FeAlTeO6 (P-421m), (101) surface, from the bulk band edges by ML-hybrid DFT (HSE06) => ionization potential 8.20 eV
Ge(AsO$_{3}$)$_{2}$(11-3) surface (P2$_{1}$/c, no. 14), from the bulk band edges by ML-hybrid DFT (HSE06) => ionization potential 8.93 eV
Ca2BiSbO6 (P21/c), (010) surface, from the bulk band edges by ML-DFT (r2SCAN) => ionization potential 5.66 eV
CH$_{4}$CoPO$_{4}$·H$_{2}$O(110) surface (Pmn2$_{1}$, no. 31), from the bulk band edges by ML-hybrid DFT (HSE06) => ionization potential 6.40 eV